Estimates, from a fitted model

For each compound: ML-estimated enthalpy of formation ΔH_f [eV/atom]; ML-estimated Young's modulus [gigapascals]; ML-estimated linear thermal expansion coefficient [10⁻⁶/K]
RbCaBr₃: -2.29 23.3 34
RuO: -0.73 211 7.5
Nb₃.₇₇Ge₀.₂₃: -0.08 113 8
FeH₂: 0.00 178 17
InV₃O₉: -2.23 52 7.0
Li₃AgTe₂: -0.90 41.1 23
Li₃NWO₃: -1.96 74 19
HAuO₂: -0.41 63 15
CrF13Rb5Zn: -2.82 30.2 26
SrS4O13 [C2/c]: -1.70 31.4 24
CaFe₇Se₆O₂₃: -1.43 87 12
Ba2AgBTe4F24: -2.54 25.2 23
Co₀.₉₉Ni₀.₀₁Te₀.₈₉: -0.20 89 14
Be2SiSe4 [R-3]: -0.80 80 10
Cd₂Ru: 0.09 113 14
Na4F2O: -2.31 72 28